Estimates, from a fitted model

For each compound: ML-estimated band gap [eV]; ML-estimated thermal conductivity [W/(m K)]; ML-estimated Debye temperature [K]; ML-estimated shear modulus G [GPa]; ML-estimated high-frequency relative permittivity
FeS$_{0.7}$Se$_{0.3}$: 0.8 4.09 260 27.4 9.7
CuGaS$_{0.13}$Se$_{1.87}$: 1.7 3.39 269 30.2 7.6
BCs$_{3}$Se$_{11}$Ta$_{2}$ (Cc, monoclinic): 1.6 0.54 135 8.2 5.4
Ga$_{2}$Nd$_{2}$O$_{7}$Sr: 4.6 2.95 492 82 4.10
Lu0.55Y0.45PO4 (I41/amd): 8.4 7.9 512 67 3.04
CdS$_{0.82}$Se$_{0.18}$: 2.2 5.2 208 17.6 5.4
NdY2NbO7: 3.9 0.98 482 76 4.37
CdGd$_{2}$S$_{4}$: 2.5 2.36 237 23.4 5.7
Cs$_{2}$AgBi$_{0.15}$Sb$_{0.85}$Br$_{6}$: 2.1 0.364 139 8.9 4.97
BaBi$_{2}$Ga$_{2}$O$_{7}$: 3.2 1.51 265 27.5 3.94
DyAl2.55In0.45Cl12: 5.6 0.79 165 5.7 2.60
AsS$_{2.97}$Se$_{0.03}$: 2.4 2.10 192 8.7 5.8
O$_{8}$S$_{2}$VY: 2.8 2.49 418 34.5 3.23
CuGaO$_{5}$V (Pnma, orthorhombic): 2.3 2.90 462 46.3 4.07
FS$_{2}$SrYb: 2.2 1.98 289 37.6 5.01
Hf$_{0.8}$Sn$_{1.2}$O$_{4}$: 4.5 22.1 529 106 3.97
Na3.7Ni0.94Co0.06TeO6 (P-1): 2.8 2.71 460 45.7 3.11
Te0.7S0.3F4: 5.1 0.77 180 7.1 2.33
MgO$_{4}$P$_{2}$: 6.1 4.92 469 32.7 2.81
AgErNa$_{4}$Te$_{4}$: 2.0 0.70 180 14.3 5.9
Br$_{0.43}$O$_{0.57}$: 2.9 1.71 173 8.8 3.88
Bi$_{3}$IIn$_{2}$S$_{7}$: 1.6 0.68 189 18.7 9.7
AlCdPS: 2.7 8.2 326 31.8 6.3
BaH$_{4}$Na$_{2}$O$_{2}$Se$_{2}$: 3.5 1.39 234 12.0 3.25
HfAg2Br6: 3.2 0.432 116 7.0 4.03
Li$_{2}$MgS$_{4}$Si: 4.2 3.63 382 19.4 4.05
Cd$_{6}$Cl$_{2}$S$_{5}$: 2.4 1.50 202 17.0 5.1
Na2TiO3: 4.2 2.85 469 34.4 3.14
CuIn$_{0.9}$Ga$_{0.1}$S$_{2}$: 1.5 4.18 280 26.7 7.0
WSe$_{1.8}$Te$_{0.2}$: 1.5 15.2 229 36.9 12.7
Eu3Sc0.8Bi3.2S9: 1.0 0.84 219 26.2 9.4
Ga4Se3: 1.4 1.58 254 25.2 10.4